Task: estimate the ML-r²SCAN+rVV10 result for cubic TaN(100) on a η′-Cu$_6$Sn$_5$(001) substrate (remark: this method failed a lab check).
Answer: ideal work of separation 1.67 J/m²

Task: estimate the ML-r²SCAN+rVV10 result for rhombohedral KHoS$_2$(10$\bar{1}$4) on a zircon-type CaCrO$_4$(100) substrate (remark: this method failed a lab check).
Answer: ideal work of separation 0.59 J/m²

Q: What does ML-r²SCAN+rVV10 give for cubic ZnSe(110) on a monoclinic GdNbO$_4$(010) substrate (remark: this method failed a lab check)?
A: The ideal work of separation is 0.45 J/m².

Task: estimate the ML-r²SCAN+rVV10 result for P63/mcm Ta5N6(0001) on F-43m GaAs(110) (remark: this method failed a lab check).
Answer: ideal work of separation 1.86 J/m²

Task: estimate the ML-r²SCAN+rVV10 result for hexagonal BaAgSb(10$\bar{1}$2) on a tetragonal Nb$_3$B$_2$(100) substrate (remark: this method failed a lab check).
Answer: ideal work of separation 2.21 J/m²

Q: What does ML-r²SCAN+rVV10 give for hexagonal SrCuAs(0001) on a cubic GaN(111)B substrate (remark: this method failed a lab check)?
A: The ideal work of separation is 2.27 J/m².

Task: estimate the ML-r²SCAN+rVV10 result for cubic YMg(100) on a pyrochlore La$_2$Sn$_2$O$_7$(100) substrate (remark: this method failed a lab check).
Answer: ideal work of separation 4.37 J/m²

Task: estimate the ML-r²SCAN+rVV10 result for cubic CsCl(110) on an orthorhombic Ba$_2$ZnSb$_2$(010) substrate (remark: this method failed a lab check).
Answer: ideal work of separation 0.39 J/m²

Q: What does ML-r²SCAN+rVV10 give for rock-salt ThP(100) on a tetragonal SrHCl(001) substrate (remark: this method failed a lab check)?
A: The ideal work of separation is 0.46 J/m².

Q: What does ML-r²SCAN+rVV10 give for fcc Pt(110) on a pyrochlore Gd$_2$Ti$_2$O$_7$(110) substrate (remark: this method failed a lab check)?
A: The ideal work of separation is 1.20 J/m².

Task: estimate the ML-r²SCAN+rVV10 result for cubic TiN(100) on a C49 ZrSi$_2$(010) substrate (remark: this method failed a lab check).
Answer: ideal work of separation 2.12 J/m²

Task: estimate the ML-r²SCAN+rVV10 result for Pnma Ca3SiO(001) on Fm-3m HfO2(111) (remark: this method failed a lab check).
Answer: ideal work of separation 0.73 J/m²

Q: What does ML-r²SCAN+rVV10 give for hexagonal MoC(10$\bar{1}$0) on a hexagonal NbN(10$\bar{1}$0) substrate (remark: this method failed a lab check)?
A: The ideal work of separation is 2.99 J/m².

Q: What does ML-r²SCAN+rVV10 give for monoclinic Mg$_3$P$_2$O$_8$(011) on a cubic GaAs(110) substrate (remark: this method failed a lab check)?
A: The ideal work of separation is 0.36 J/m².

Task: estimate the ML-r²SCAN+rVV10 result for monoclinic MoO$_2$(100) on a hexagonal Nb$_2$GaC(0001) substrate (remark: this method failed a lab check).
Answer: ideal work of separation 3.31 J/m²

Q: What does ML-r²SCAN+rVV10 give for CsCl-type NdHg(110) on a fcc Pd(111) substrate (remark: this method failed a lab check)?
A: The ideal work of separation is 3.57 J/m².